Surrogate-model predictions

crystal  symmetry  case  theory  remark  result
cubic CaF2  -  B on Ca's site next to Be on Ca's site  ML-predicted HSE06  -  binding energy (positive if they attract) (B_Ca(+2) + Be_Ca(+1) → B_Ca–Be_Ca(+3)) 0.36 eV
cubic diamond (C)  -  complex of a nitrogen atom occupying a carbon site and a Be_i interstitial  ML-predicted HSE06  shallow levels aren't counted  +1/0 level relative to the VBM 3.12 eV
HfSiO4  I41/amd  Al_i^-1, zircon-type  ML-estimated HSE06  -  migration barrier 0.91 eV
hexagonal GaN  -  interstitial C next to interstitial Li  ML-predicted HSE06  -  neutral complex dissociation energy 1.49 eV
bixbyite Y2O3  -  F at an O site next to Ti on the Y site  ML-estimated HSE06  -  stabilization energy of the pair in F_O(-1) + Ti_Y(-1) → F_O–Ti_Y(-2) 0.05 eV
monoclinic ZrO2  P21/c  O at an interstitial site as a nearest neighbour of one Mn atom in an interstitial position  surrogate HSE06  shallow levels aren't counted  0/-1 level, VBM-referenced 3.25 eV
Si2N2O  Cmc21  Cd_Si-N_O complex  ML-HSE06  shallow levels aren't counted  E(-2/-3) − E_VBM 4 eV
rhombohedral LaAlO3  R-3c  Ca_La-Ge_La complex  ML-predicted HSE06  -  binding energy of the 0 complex 0.25 eV
monoclinic HfO2  P21/c  Ca on Hf's site next to Si on O's site  surrogate HSE06  -  defect-pair binding energy for Ca_Hf(-2) + Si_O(-1) → Ca_Hf–Si_O(-3) -0.14 eV
Al2O3  -  Cu_Al-V_Al pair in the -5 charge state, θ-phase  ML-estimated r2SCAN  -  long-range migration barrier 2.29 eV
bixbyite In2O3  -  substitutional Mo on the In site immediately neighbouring Mn on the In sublattice  estimated HSE06  shallow levels aren't counted  ε(+3/+2) referenced to the valence band edge 1.67 eV
litharge-type SnO  -  P_O-N_i pair  ML-estimated HSE06  -  complex binding energy for total charge +2 0.97 eV